Values estimated by a neural network for known or invented materials (not first-principles results).

Calculations on an a-B₀.₇Si₀.₃O₀.₆₆N₀.₆₆/4H-SiC gate stack with ML-r²SCAN with hybrid band edges (remark: a learned potential made the glass; this method failed a lab check) yield a conduction-edge offset (insulator minus the semiconductor) of 3.0 eV.

With ML-HSE, we obtain for Be₄OS₃ (Pmn2₁, #31) an electronic part of the relative permittivity (εel) of 4.4.

With ML-r²SCAN+rVV10 with HSE06 band edges, we obtain for Fm-3m Au(111) on F-43m AlP(110) (remark: this method failed a lab check) an n-type Schottky barrier of 0.9 eV.

With ML-r²SCAN, we obtain for Ru₆FeMn (I4/mmm, #139) a ΔHf of 0.1 eV/atom.

Calculations on C5N3O2 (P63/mmc) with ML-r²SCANh (remark: without LO-TO splitting) yield a highest optical phonon frequency at Γ of 2397 cm⁻¹.

With ML-HSE, we obtain for Hf₃Ta₉Fe₂Se (P-4m2, #115) a predicted band gap of 0.0 eV.

Calculations on iodine interstitial migration in Ba(IO₃)₂·H₂O (C2/c, #15) (ion charge: 2, path: the easiest) with ML-HSE06 on a learned potential's paths yield a diffusion barrier of 0.5 eV.

Calculations on glassy Ta₅₁Sb₄₄Ag₅ with ML-r²SCAN+rVV10 (remark: a learned potential made the glass) yield a density ρ of 11.4 g/cm^3.